Estimated by a model fitted to DFT

Crystal & Space group & System & Functional & Result \\
\hline
monoclinic Ga2O3 & - & C on the Ga site next to a N atom occupying an O site & estimated HSE06 & fixed-charge binding energy (q = +1) 0.77 eV \\
zinc-blende GaAs & - & single H interstitial and a single Nb atom replacing Ga side by side & estimated HSE06 & binding energy evaluated at mid-gap 0.75 eV \\
zinc-blende InP & - & Ga-on-P substitution next to the Se_P substitutional defect & ML-HSE06 & binding energy of the pair in charge state -1 0.53 eV \\
wurtzite GaN & P63mc & Mg at a site normally held by Ga next to the Si_N substitutional defect & ML-HSE06 & complex binding energy, Mg_Ga(-1) + Si_N(+1) → Mg_Ga–Si_N(0) 0.54 eV \\